YRh5 on BP(001) by ML-r2SCAN => interface energy E_int -0.15 J/m2
Ca3Au on AlP(110) by ML-r2SCAN => interface energy E_int -0.61 J/m2